Estimates for ideal, clean interfaces

When YZn(100) [Pm-3m] on Nb3Au(100) [Pm-3n] is calculated with ML-estimated r²SCAN+rVV10, the ideal work of separation (W_sep) is 3.54 J m-2.
When Pm-3m HoMg(110) on Fm-3m K2S(111) is calculated with ML-estimated r²SCAN+rVV10 (remark: this method failed a lab check: work of separation), the ideal work of separation (W_sep) is 0.41 J m-2.
We ran ML-estimated r²SCAN+rVV10 on Rh(111) on Mo-ended Mo3Si(110) (A15 structure) (remark: this method has passed no lab check, and failed one on pairs that react) and found that its separation work is 5.16 J m-2.
When the Co(0001)/fluorite-type PbF2(111) interface is calculated with ML-estimated r²SCAN+rVV10 (remark: this method failed a lab check: a work of adhesion's change between two substrates), the separation work is 0.79 J m-2.
We ran ML-estimated r²SCAN+rVV10 on WC(10-10) [P-6m2] on Ag2SeO4(011) [Fddd] (remark: this method failed a lab check: work of separation) and found that its ideal work of separation (W_sep) is 1.15 J m-2.
We ran ML-estimated r²SCAN+rVV10 on NbSb2(20-1) [C2/m] on YAg(110) [Pm-3m] and found that its ideal work of separation (W_sep) is 2.31 J m-2.
When TaNi3(010) [Pmmn] on Ta4N5(100) [I4/m] is calculated with ML-estimated r²SCAN+rVV10, the ideal work of separation (W_sep) is 3.8 J m-2.
We ran ML-estimated r²SCAN+rVV10 on Ti(0001) [P6_3/mmc] on VH2(110) [Fm-3m] and found that its ideal work of separation (W_sep) is 4.02 J m-2.
When AgScSe2(0001) [P-3m1] on MgBe2N2(0001) [P-3m1] is calculated with ML-estimated r²SCAN+rVV10, the ideal work of separation (W_sep) is 0.78 J m-2.
When ScGe2(010) [Cmcm] on Ir3Si(101) [I4/mcm] is calculated with ML-estimated r²SCAN+rVV10, the ideal work of separation (W_sep) is 3.77 J m-2.
When Y2C(0001) [R-3m] on ZrGe(110) [Pnma] is calculated with ML-estimated r²SCAN+rVV10, the ideal work of separation (W_sep) is 2.09 J m-2.
We ran ML-estimated r²SCAN+rVV10 on I4/mmm WSi2(101) on P-3m1 CaMg2Sb2(0001) (remark: this method failed a lab check: work of separation) and found that its ideal work of separation (W_sep) is 1.39 J m-2.
We ran ML-estimated r²SCAN+rVV10 on P63mc Ru7B3(10-10) on Cmcm Pd3S(111) and found that its ideal work of separation (W_sep) is 3.69 J m-2.
We ran ML-estimated r²SCAN+rVV10 on R-3m NaLuS2(10-14) on Pnma CaH2(011) and found that its ideal work of separation (W_sep) is 0.8 J m-2.
When K2O(111) [Fm-3m] on PbI2(0001) [P6_3mc] [4H polytype] is calculated with ML-estimated r²SCAN+rVV10, the ideal work of separation (W_sep) is 0.3 J m-2.
We ran ML-estimated r²SCAN+rVV10 on Cu2SnTe3(010) [Imm2] on Ca2PI(10-14) [R-3m] (remark: this method failed a lab check: work of separation) and found that its ideal work of separation (W_sep) is 0.65 J m-2.
When Si3Ge(210) [P-4m2] [diamond structure (310)] on AgGaSe2(110) [I-42d] is calculated with ML-estimated r²SCAN+rVV10, the ideal work of separation (W_sep) is 1.52 J m-2.
We ran ML-estimated r²SCAN+rVV10 on MnIr(110) [P4/mmm] on ScTaO4(110) [P2/c] (remark: this method failed a lab check: work of separation) and found that its ideal work of separation (W_sep) is 1.42 J m-2.
We ran ML-estimated r²SCAN+rVV10 on TiRe(110) [Pm-3m] on NbPd3(001) [I4/mmm] and found that its ideal work of separation (W_sep) is 5.24 J m-2.
We ran ML-estimated r²SCAN+rVV10 on the Cu(001)/Ti-terminated Mn5Si3-type Ti5Si3(0001) interface (remark: this method has passed no lab check, and failed one on pairs that react) and found that its separation work is 3.61 J m-2.
When Pm-3m TiIr3(110) on Fm-3m YB12(110) is calculated with ML-estimated r²SCAN+rVV10, the ideal work of separation (W_sep) is 4.85 J m-2.
When the Y(0001)/α-MoB-type WB(112) interface is calculated with ML-estimated r²SCAN+rVV10 (remark: this method has passed no lab check, and failed one on pairs that react), the separation work is 3.69 J m-2.
When the Rh(111)/rock salt-type NbC(110) interface is calculated with ML-estimated r²SCAN+rVV10 (remark: this method has passed no lab check, and failed one on pairs that react), the separation work is 4.91 J m-2.
We ran ML-estimated r²SCAN+rVV10 on Rh(110) [Fm-3m] on GaN(100) [F-43m] (remark: this method failed a lab check: work of separation) and found that its ideal work of separation (W_sep) is 4.14 J m-2.
We ran ML-estimated r²SCAN+rVV10 on FeP2(010) [Pnnm] on Bi2Se3(0001) [R-3m] and found that its ideal work of separation (W_sep) is 0.27 J m-2.
We ran ML-estimated r²SCAN+rVV10 on Mg(10-11) [P6_3/mmc] on SrCuAs(10-10) [P6_3/mmc] (remark: this method failed a lab check: work of separation) and found that its ideal work of separation (W_sep) is 1.08 J m-2.
We ran ML-estimated r²SCAN+rVV10 on Mo3Si(100) [Pm-3n] on Nb(100) [Im-3m] and found that its ideal work of separation (W_sep) is 4.67 J m-2.
We ran ML-estimated r²SCAN+rVV10 on Fm-3m ZrO2(111) on Pa-3 PtAs2(100) and found that its ideal work of separation (W_sep) is 0.55 J m-2.
When FeNi(001) [P4/mmm] on CoB(001) [Pnma] is calculated with ML-estimated r²SCAN+rVV10, the ideal work of separation (W_sep) is 4.67 J m-2.
When NbRu(101) [P4/mmm] on GeO2(01-11) [P3_121] is calculated with ML-estimated r²SCAN+rVV10 (remark: this method failed a lab check: work of separation), the ideal work of separation (W_sep) is 3.31 J m-2.
When V3B2(110) [P4/mbm] on WSe2(0001) [P6_3/mmc] is calculated with ML-estimated r²SCAN+rVV10 (remark: this method failed a lab check: work of separation), the ideal work of separation (W_sep) is 1.77 J m-2.
We ran ML-estimated r²SCAN+rVV10 on HfSiS(001) [P4/nmm] on Co2B(101) [I4/mcm] and found that its ideal work of separation (W_sep) is 1.44 J m-2.